Estimates, from a fitted model

For each compound: ML-estimated formation enthalpy [eV/at.]; ML-estimated volume modulus [GPa]; ML-estimated volume per atom [Å³ per atom]; ML-estimated θ_D [K]
GaO<sub>3</sub>Tm is -3.15 185 11.7 490
Ba<sub>3</sub>Na<sub>8</sub>Ti<sub>2</sub>W<sub>3</sub>O<sub>20</sub> is -2.60 63 14.4 340
Mg<sub>2</sub>Ta is 0.09 80 20 300
CrTeCl is -0.85 23.6 24 220
SmF<sub>13</sub> is -1.23 11.0 15.8 180
LiMgF<sub>3</sub> is -3.63 85 9.8 630
FeRu3 is 0.04 272 13.3 490
Sr7Al3 is -0.14 22.9 39 200
B4Au2O9 is -1.82 89 10.7 420
HoBrO is -3.29 46.6 19.9 230
Ce<sub>0.44</sub>Mn<sub>7.56</sub>O<sub>12</sub> is -2.12 166 10.3 520
monoclinic C<sub>7</sub>Br<sub>5</sub> (P2<sub>1</sub>/c) is 0.21 10.4 20 160
Ba2Sr3Mo4O15 is -2.71 63 15.4 320
hexagonal K<sub>3</sub>PF<sub>8</sub> (P6<sub>3</sub>mc) is -3.11 25.9 15.1 260
Zr9Ni3N14 is -1.43 214 11.2 560
B<sub>2</sub>Hg<sub>2</sub>N<sub>5</sub>V is -0.36 105 12.4 330
orthorhombic La<sub>2</sub>Ti<sub>3</sub>O<sub>9</sub> (Pnma) is -3.58 146 12.4 510
Rb<sub>3</sub>AuSe<sub>2</sub> is -1.07 16.4 39 120
K(CuTe)2 is -0.49 34.2 25 180
Li6Tm2Cr3Br2O14 is -2.35 56 13.8 340
ScBr3 is -1.99 15.5 30 170
Gd<sub>2</sub>Hf is -0.08 49.2 29 190
Ca<sub>5</sub>As<sub>8</sub> is -0.93 49.3 25 310
PdPb is -0.36 86 21 170
Fe<sub>2</sub>Ti<sub>2</sub>O<sub>7</sub> is -2.57 197 10.6 610
CoSn3 is -0.11 89 21 270
CBr<sub>3</sub> is 0.00 8.5 29 130
CaHo<sub>12</sub>O<sub>19</sub> is -3.88 153 14.5 410
SBr4 is -0.13 8.6 33 120
trigonal CsBBr<sub>4</sub> (P3<sub>1</sub>21) is -1.22 8.3 35 110
AgHfNO is -1.75 158 13.4 300
Ti<sub>7</sub>F<sub>16</sub> is -3.39 77 11.9 430